Machine-learning estimates, not calculations

- film of CoSi₂(111) on AgInO₂(01-12): surrogate r²SCAN+rVV10 (remark: this method failed a lab check: work of separation) work of separation 1.77 J/m²
- film of cubic CdSe(110) on Rh₂S₃(001): surrogate r²SCAN+rVV10 work of separation 0.83 J/m²
- film of CuAl₂(110) on Y₅Ge₃(0001): surrogate r²SCAN+rVV10 work of separation 2.81 J/m²
- film of Nb₅Te₄(110) on TiB₂(0001): surrogate r²SCAN+rVV10 work of separation 2.78 J/m²
- film of ZrRh₃(110) on K₂Se(111): surrogate r²SCAN+rVV10 (remark: this method failed a lab check: work of separation) work of separation 0.99 J/m²
- film of Ag(111) on NdB₃O₆(10-1): surrogate r²SCAN+rVV10 (remark: this method failed a lab check: work of separation) work of separation 0.54 J/m²
- film of Hf(10-11) on tetragonal MoO₂(101): surrogate r²SCAN+rVV10 work of separation 4.17 J/m²
- film of PtO₂(100) on monoclinic Ga₂O₃(100): surrogate r²SCAN+rVV10 work of separation 1.62 J/m²
- K(110) in contact with Al₂O₃(01−12) (corundum structure): surrogate r²SCAN+rVV10 (remark: this method failed a lab check: a work of adhesion's change between two substrates) work of separation 0.46 J/m²
- film of Pd(111) on Hf₂Ge(112): surrogate r²SCAN+rVV10 work of separation 4.63 J/m²
- Immm K2PtS2(011) on P-31m BaSb2O6(11-20): surrogate r²SCAN+rVV10 work of separation 0.65 J/m²
- film of VP(10-10) on Ti₃AlN(100): surrogate r²SCAN+rVV10 work of separation 2.93 J/m²
- film of Pd₃S(111) on WO₃(001): surrogate r²SCAN+rVV10 (remark: this method failed a lab check: work of separation) work of separation 0.68 J/m²
- film of V₃Si(111) on Pa(110): surrogate r²SCAN+rVV10 work of separation 3.96 J/m²
- Cmcm Zr3AlN(010) on Cmcm YSi(001): surrogate r²SCAN+rVV10 work of separation 2.57 J/m²
- film of Au(100) on YCuS₂(100): surrogate r²SCAN+rVV10 (remark: this method failed a lab check: work of separation) work of separation 1.03 J/m²
- NiAl(110) on Ti-ended Ti5Si3(10−11) (Mn5Si3 structure): surrogate r²SCAN+rVV10 (remark: this method has passed no lab check, and failed one on pairs that react) work of separation 3.18 J/m²
- film of ScPt₃(100) on KDyS₂(10-14): surrogate r²SCAN+rVV10 (remark: this method failed a lab check: work of separation) work of separation 1.54 J/m²
- R-3 MgPdF6(01-12) on Pmc21 AlGaN2(010) [wurtzite (10-10)]: surrogate r²SCAN+rVV10 work of separation 1.21 J/m²
- Fm-3m Ni(111) on R-3m RbSmO2(10-14): surrogate r²SCAN+rVV10 (remark: this method failed a lab check: work of separation) work of separation 1.12 J/m²
- film of Ni₂Ge(001) on Cu₂SnTe₃(010): surrogate r²SCAN+rVV10 work of separation 1.76 J/m²
- Pm-3m YAg(110) on Pm-3n Nb3Te(110): surrogate r²SCAN+rVV10 work of separation 2.97 J/m²
- film of MoN(11-20) on Sc₂C(0001): surrogate r²SCAN+rVV10 work of separation 3.66 J/m²
- film of ferroelectric orthorhombic HfO₂(100) on LiOH(001): surrogate r²SCAN+rVV10 work of separation 1.09 J/m²